# Learned estimates of DFT results for real and hypothetical materials (not first-principles results)

With ML-r²SCAN, we obtain for MnRu₃Ga₂(010) surface [Cmmm] a workfunction of 4.70 eV.
With ML-GGA-PBEsol, we obtain for Mg₂Ni₂H(110) surface [Cmce] a workfunction of 3.66 eV.